- AlNbSbO6 in P42nm, at 300 K: ML-r2SCAN+U phonon frequency below which 50% of the heat is carried 84.6 cm⁻¹
- tetragonal MnNi₄Ga₃ in I4/mmm: ML-r2SCAN modulus of elasticity in tension 143 GPa